Surrogate-model predictions

zinc-blende AlAs (space group F-43m), C on As's site next to interstitial Cu
functional: estimated HSE06 hybrid DFT
binding energy ((C_As-Cu_i)^{×} formed from C_As′ + Cu_i^{•}, positive if bound): 0.64 eV

4H-silicon carbide (space group P63mc, #186), As–S defect pair (As_Si–S_C)
functional: estimated HSE06 hybrid DFT
binding energy ((As_Si-S_C)^{•••} formed from As_Si^{•} + S_C^{••}, positive if bound): -1.49 eV

cubic indium phosphide (space group F-43m, #216), Ge–Sc defect pair (Ge_In–Sc_In)
functional: ML-HSE06 hybrid DFT
binding energy ((Ge_In-Sc_In)^{•} formed from Ge_In^{•} + Sc_In^{×}, positive if bound): 0 eV

monoclinic hafnium oxide (space group P21/c, #14), B–Sc defect pair (B_Hf–Sc_Hf)
functional: ML-estimated HSE06 hybrid DFT
binding energy ((B_Hf-Sc_Hf)^{•} formed from B_Hf^{•} + Sc_Hf^{×}, positive if bound): 1.16 eV

germanium-I, Sn–F defect pair (Sn_Ge–F_i)
functional: ML-predicted HSE06 hybrid DFT
binding energy (n-type limit, EF = Ec, positive if bound): -0.01 eV

disilicon dinitride oxide (space group Cmc21, #36), P–Zn defect pair (P_Si–Zn_Si)
functional: ML-HSE06 hybrid DFT
binding energy ((P_Si-Zn_Si)′′′ formed from P_Si′ + Zn_Si′′, positive if bound): -0.59 eV

wurtzite gallium nitride, O–Y defect pair (O_N–Y_Ga)
functional: ML-predicted HSE06 hybrid DFT
binding energy (neutral defects, positive if bound): 0.45 eV

carbon (space group Fd-3m, #227), Al–Ni defect pair (Al_C–Ni_i)
functional: ML-predicted HSE06 hybrid DFT
binding energy ((Al_C-Ni_i)^{•} formed from Al_C^{×} + Ni_i^{•}, positive if bound): 1.96 eV

low quartz (silica), F–K defect pair (F_O–K_i)
functional: estimated HSE06 hybrid DFT
binding energy ((F_O-K_i)′′ formed from F_O′ + K_i′, positive if bound): 0 eV

α-alumina (space group R-3c, #167), Li–Zn defect pair (Li_Al–Zn_Al)
functional: ML-predicted HSE06 hybrid DFT
binding energy ((Li_Al-Zn_Al)^{•} formed from Li_Al^{•} + Zn_Al^{×}, positive if bound): 0.43 eV

zinc-blende GaP (space group F-43m), vacancy of Ga next to interstitial F
functional: surrogate HSE06 hybrid DFT
binding energy ((V_Ga-F_i)′′′ formed from V_Ga′′ + F_i′, positive if bound): 0.18 eV

rutile germanium dioxide, N–Sr defect pair (N_O–Sr_Ge)
functional: ML-predicted HSE06 hybrid DFT
binding energy (n-type limit, EF = Ec, positive if bound): -1.4 eV

C-type yttrium oxide, N–W defect pair (N_O–W_Y)
functional: surrogate HSE06 hybrid DFT
binding energy ((N_O-W_Y)^{•••••} formed from N_O^{••} + W_Y^{•••}, positive if bound): -0.85 eV

2H-molybdenum disulfide (space group P63/mmc, #194), C–F defect pair (C_S–F_i)
functional: ML-HSE06 hybrid DFT
binding energy ((C_S-F_i)′ formed from C_S^{×} + F_i′, positive if bound): 0.65 eV

ZrSiO4 (space group I41/amd), interstitial Co next to interstitial vanadium (V, which isn't a vacancy)
functional: ML-estimated HSE06 hybrid DFT
binding energy (neutral defects, positive if bound): 1.16 eV

HZO (space group Pc, #7), Ti–F defect pair (Ti_Hf–F_i), atomically ordered alloy
functional: estimated HSE06 hybrid DFT
binding energy ((Ti_Hf-F_i)′′′ formed from Ti_Hf′′ + F_i′, positive if bound): 0.06 eV

hexagonal boron nitride, As–B defect pair (As_N–B_N)
functional: ML-estimated HSE06 hybrid DFT
binding energy ((As_N-B_N)^{••} formed from As_N^{•} + B_N^{•}, positive if bound): 1.69 eV

rhombohedral lanthanum aluminate, Ba–C defect pair (Ba_Al–C_i)
functional: estimated HSE06 hybrid DFT
binding energy (EF = Ev + Eg/2, positive if bound): 0.71 eV

diamond cubic Si (space group Fd-3m), interstitial Cr next to interstitial Na
functional: ML-HSE06 hybrid DFT
binding energy (EF = Ev + Eg/2, positive if bound): -0.18 eV

β-silicon nitride, As–O defect pair (As_N–O_N)
functional: estimated HSE06 hybrid DFT
binding energy ((As_N-O_N)′ formed from As_N^{×} + O_N′, positive if bound): 0.71 eV

zinc blende ZnSe (space group F-43m, #216), Y–O defect pair (Y_Zn–O_i)
functional: ML-predicted HSE06 hybrid DFT
binding energy (p-type limit, EF = Ev, positive if bound): 0.26 eV

β-gallium oxide, Br–I defect pair (Br_O–I_O)
functional: ML-estimated HSE06 hybrid DFT
binding energy ((Br_O-I_O)^{••••} formed from Br_O^{•} + I_O^{•••}, positive if bound): -0.61 eV

zinc blende SiGe (space group F-43m, #216), Co–H defect pair (Co_Si–H_Ge), atomically ordered alloy
functional: surrogate HSE06 hybrid DFT
binding energy ((Co_Si-H_Ge)^{×} formed from Co_Si^{•} + H_Ge′, positive if bound): 1.3 eV

zinc blende gallium arsenide (space group F-43m, #216), Mo–S defect pair (Mo_Ga–S_As)
functional: estimated HSE06 hybrid DFT
binding energy ((Mo_Ga-S_As)^{×} formed from Mo_Ga′ + S_As^{•}, positive if bound): 0.8 eV

2H-aluminum nitride, Ba–Be defect pair (Ba_Al–Be_Al)
functional: ML-estimated HSE06 hybrid DFT
binding energy ((Ba_Al-Be_Al)^{×} formed from Ba_Al^{×} + Be_Al^{×}, positive if bound): 1.49 eV

rutile tin dioxide (space group P42/mnm, #136), Hf–Si defect pair (Hf_Sn–Si_Sn)
functional: ML-HSE06 hybrid DFT
binding energy ((Hf_Sn-Si_Sn)^{•} formed from Hf_Sn^{×} + Si_Sn^{•}, positive if bound): 0.32 eV

IGZO (space group P2/m, #10), Hf–Na defect pair (Hf_Zn–Na_In), atomically ordered alloy
functional: ML-estimated HSE06 hybrid DFT
binding energy (n-type limit, EF = Ec, positive if bound): 1.37 eV

wurtzite ZnO (space group P63mc), Al on Zn's site next to interstitial N
functional: ML-HSE06 hybrid DFT
binding energy (p-type limit, EF = Ev, positive if bound): -0.95 eV

monoclinic ZrO2 (space group P21/c), Hf on Zr's site next to interstitial Fe
functional: ML-estimated HSE06 hybrid DFT
binding energy ((Hf_Zr-Fe_i)′ formed from Hf_Zr^{×} + Fe_i′, positive if bound): 0.09 eV

ceria (CeO2), Ba–C defect pair (Ba_Ce–C_O)
functional: ML-predicted HSE06 hybrid DFT
binding energy (neutral defects, positive if bound): 4.05 eV